Rough figures, taken from calculations and perturbed at random

formula, symmetry, case, functional, remark, result
alpha-Al2O3, R-3c, Hf_Al substitution beside substitutional carbon on the oxygen sublattice, approximate HSE06, C_O–Hf_Al(+5) may not be converged; the host may rearrange around C_O–Hf_Al(+5); C_O(+4) may not be converged, binding energy of the +5 complex -1.31 eV
hexagonal La2O3, -, Ge_La-H_i pair, approximate HSE06, -, binding energy (positive if they attract) (Ge_La(+1) + H_i(+1) → Ge_La–H_i(+2)) 0.79 eV
hexagonal BN, -, C on the B sublattice with a single B vacancy as its nearest neighbour, approximate HSE06, v_B can rearrange into a lower defect, binding energy of the pair in charge state -2 2.07 eV
4H-SiC, -, O-on-C substitution and B at a site normally held by Si on neighbouring sites, approximate HSE06, -, binding energy for all-neutral constituents 3.98 eV